{"formula": "In2B3O6(VO4)", "sg": "P-3, no. 147", "xc": "ML-HSE", "predicted energy gap [eV]": 3.85}
{"formula": "La4SnN2", "sg": "Cmcm, no. 63", "xc": "ML-r²SCAN", "ΔHf [eV per atom]": -1.16}
{"formula": "V6BP2", "sg": "P-62m, no. 189", "xc": "ML-r²SCAN", "Drude plasma frequency [eV]": 2.50}
{"formula": "AgBiSe2", "sg": "R-3m, no. 166", "case": "Cl_{Se} center", "xc": "ML-r2SCAN with HSE06 band edges", "remark": "further charges may be stable", "(+/0) CTL above the VBM [eV]": 0.70}